Rough figures, taken from calculations and perturbed at random

approximate DFT-HSE06 run on beta-Ga₂O₃, vacancy–Zr complex (VO–ZrGa) finished: E_bind for neutral pair from neutral constituents (positive means attraction) = -0.96 eV